Throughout this document, values are a machine-learned model's estimates of what the named functional would produce, not calculations or measurements. Some random noise has been added.

Evaluating the interfacial work of separation for a film of Cu(001) on valentinite-type Sb2O3(100) with C at 0.62 monolayer coverage at the interface (remark: this method failed a lab check: a work of adhesion's change between two substrates) with estimated r2SCAN+rVV10 gives 0.4 J/m2.
Property: neutral complex binding energy; system: the Sb_O substitutional defect and one Pt atom in place of a host Zr atom side by side in HfZrO4 (Pc); estimated HSE06 value: about 3.99 eV.
We consider a dopant-vacancy complex of composition S3PV in Ge (Fd-3m), for which the estimated HSE06 full dissociation energy (cost of separating the cluster into a vacancy and individual dopants, all neutral) is 7.7 eV.
For TiSb (relaxed from COD 1531830) on SiGe(001) with a single B interstitial at the interface (remark: an idealized interface), the segregation energy (energy change on moving the dopant from inside the semiconductor to its most stable interface site) at the estimated r2SCAN level of theory is -3.3 eV.
For interstitial Cl where VNi2 meets Ge(001) (remark: an idealized interface), estimated r2SCAN gives the segregation energy (final minus initial energy as the dopant leaves the semiconductor interior for the best interface site) as -1.99 eV.
When a single Hf adatom captured by the Se vacancy in monolayer WSe2 is treated with estimated HSE06, the defect binding energy (pair and separate parts all uncharged, positive means bound) is 2.89 eV.
Estimated r2SCAN | Mg substituting for Si at the interface that Si(110) forms with HfMo2 (remark: an idealized interface) | dopant segregation energy (positive if the dopant prefers the semiconductor interior to every interface site) | about -4.2 eV
Density functional theory with estimated r2SCAN+rVV10 puts the impurity-modified work of separation for Nb(110) on rock salt-type TiN(110) with Cl at an areal density of 9.1 nm^-2 trapped beneath the film (remark: this method has passed no lab check, and failed one on pairs that react) at about 1.03 J/m².
Modelling interstitial Cl trapped by a dopant-vacancy complex of composition B2V in Ge (remark: all defects neutral) with estimated HSE06, one finds that the incremental interstitial binding energy is 3.74 eV.
Estimated binding energy (neutral pair relative to its separate neutral parts, positive if bound) for Ni occupying one Sc site as a nearest neighbour of an extra Au atom between lattice sites in Sc2O3 (Ia-3) (estimated HSE06): 2.4 eV.
The neutral complex binding energy obtained with estimated HSE06 for Sc substituting for Be adjacent to a single Ag interstitial in BeO is about 1.0 eV.
